Properties predicted by machine learning for possibly hypothetical materials (not calculations)

orthorhombic PtSiO$_{4}$ in No. 74 by ML-r²SCAN => magnetic moment 0.00 μ_B/atom